| Formula | Functional | Remark | Static relative permittivity |
|---|---|---|---|
| a-BaO | ML-r2SCAN | a learned potential made the glass | 18 |